Approximate values from a learned model (not simulated directly):

* monoclinic GeBr$_4$H$_{10}$F$_6$ (P2$_1$/c): ML-r2SCAN+rVV10 effective mass of electrons 1.1 m_0
* a-SiO$_2$/AcO_x/a-HfO$_2$: ML-DFT (r2SCAN) (remark: a learned potential made the glass; this method failed a lab check; the HfO2 is largely crystalline) threshold voltage shift -0.60 V
* tetragonal CsMo$_3$O$_8$ (P4/mmm): ML-r2SCAN+U (remark: without LO-TO splitting) ω$_{max}$(Γ) 895 cm-1
* (061) orthorhombic Nb$_3$Ti$_2$La$_2$ surface (Cmmm): ML-DFT (r2SCAN) workfunction 3.3 eV